Values estimated by a neural network for possibly hypothetical materials (not simulated directly)

We ran ML-r²SCAN+rVV10 on ghiaraite (CaCl2·4H2O) and found that its enthalpy of formation is -1.44 eV atom⁻¹.

We ran ML-r2SCAN on In4Co4BRh8C3 in P-62m and found that its enthalpy of formation is -0.11 eV atom⁻¹.